BaTa2O6 [C2221] by ML-r2SCAN (remark: without LO-TO splitting) => highest Γ-point phonon frequency 915 cm⁻¹
NaBF4 [P42/nmc] by ML-r2SCAN (remark: without LO-TO splitting) => highest Γ-point phonon frequency 1121 cm⁻¹
PbF2 [P4/n, #85] by ML-r2SCAN+rVV10 (remark: without LO-TO splitting) => highest Γ-point phonon frequency 372 cm⁻¹
RbNa2CoRh2S6 [R-3m] by ML-r2SCAN (remark: without LO-TO splitting) => highest Γ-point phonon frequency 356 cm⁻¹
Gd2Ni2O5 [Pbam, #55] by ML-r2SCAN+U (remark: without LO-TO splitting) => highest Γ-point phonon frequency 662 cm⁻¹
LiCrTe2 [P-3m1, #164] by ML-r2SCAN+rVV10 (remark: without LO-TO splitting) => highest Γ-point phonon frequency 286 cm⁻¹
Ca2BeCrO6 [P-1, #2] by ML-r2SCAN (remark: without LO-TO splitting) => highest Γ-point phonon frequency 978 cm⁻¹
Y3Co2IrS8 [R-3m] by ML-r2SCAN (remark: without LO-TO splitting) => highest Γ-point phonon frequency 356 cm⁻¹
Mn4InGaS8 [P1] by ML-r2SCAN+rVV10 (remark: without LO-TO splitting) => highest Γ-point phonon frequency 361 cm⁻¹
Tl6TeI4 [P4/mnc, #128] by ML-r2SCAN+rVV10 (remark: without LO-TO splitting) => highest Γ-point phonon frequency 118 cm⁻¹
Cs2Te2 [P-62m] by ML-r2SCAN+rVV10 (remark: without LO-TO splitting) => highest Γ-point phonon frequency 177 cm⁻¹
Li2Cd3SiTe6 [P2_1, #4] by ML-r2SCAN (remark: without LO-TO splitting) => highest Γ-point phonon frequency 408 cm⁻¹
TlIr(PO4)2 [C2/m, #12] by ML-r2SCAN (remark: without LO-TO splitting) => highest Γ-point phonon frequency 1168 cm⁻¹
Al4C2SeS [P3m1, #156] by ML-r2SCAN (remark: without LO-TO splitting) => highest Γ-point phonon frequency 742 cm⁻¹
Mg2Zn4GeSe2O6 [P6_1, #169] by ML-HSEsol (remark: without LO-TO splitting) => highest Γ-point phonon frequency 728 cm⁻¹
PtSbSe2F [C2/m] by ML-HSE06+D3 (remark: without LO-TO splitting) => highest Γ-point phonon frequency 393 cm⁻¹
TlMo2O2Br7 [P-1, #2] by ML-r2SCAN+U+rVV10 (remark: without LO-TO splitting) => highest Γ-point phonon frequency 957 cm⁻¹
ScInO3 [R-3, #148] by ML-r2SCAN (remark: without LO-TO splitting) => highest Γ-point phonon frequency 632 cm⁻¹
NbRu2 [P6_3/mmc, #194] by ML-r2SCAN (remark: without LO-TO splitting) => highest Γ-point phonon frequency 285 cm⁻¹
CsIF2 [R-3m] by ML-r2SCAN+rVV10 (remark: without LO-TO splitting) => highest Γ-point phonon frequency 419 cm⁻¹
Y4MgAu [F-43m, #216] by ML-r2SCAN (remark: without LO-TO splitting) => highest Γ-point phonon frequency 199 cm⁻¹
Sr18PdHf6Ge2O36 [Fmmm, #69] by ML-r2SCAN (remark: without LO-TO splitting) => highest Γ-point phonon frequency 787 cm⁻¹
RbAl3S5 [P2/m, #10] by ML-HSE06 (remark: without LO-TO splitting) => highest Γ-point phonon frequency 552 cm⁻¹
CdInSbSe [Cmcm, #63] by ML-r2SCAN+rVV10 (remark: without LO-TO splitting) => highest Γ-point phonon frequency 208 cm⁻¹
Ba2Lu6Zr7O25 [P-1] by ML-r2SCAN (remark: without LO-TO splitting) => highest Γ-point phonon frequency 744 cm⁻¹
AgGa4AlSe8 [I-42m, #121] by ML-r2SCAN+rVV10 (remark: without LO-TO splitting) => highest Γ-point phonon frequency 371 cm⁻¹
Ta3AsP6O24 [R3, #146] by ML-r2SCAN (remark: without LO-TO splitting) => highest Γ-point phonon frequency 1271 cm⁻¹
Hf2ZrTi9N6 [C2/m, #12] by ML-r2SCAN (remark: without LO-TO splitting) => highest Γ-point phonon frequency 616 cm⁻¹
InO [Pnnm, #58] by ML-r2SCAN (remark: without LO-TO splitting) => highest Γ-point phonon frequency 548 cm⁻¹
Ca2OTe [Cmc2_1, #36] by ML-r2SCAN (remark: without LO-TO splitting) => highest Γ-point phonon frequency 464 cm⁻¹
Zn2Fe6GeMo3O16 [R-3, #148] by ML-r2SCAN+U (remark: without LO-TO splitting) => highest Γ-point phonon frequency 710 cm⁻¹
Ge4Se3Te [P6_3mc, #186] by ML-r2SCAN+rVV10 (remark: without LO-TO splitting) => highest Γ-point phonon frequency 241 cm⁻¹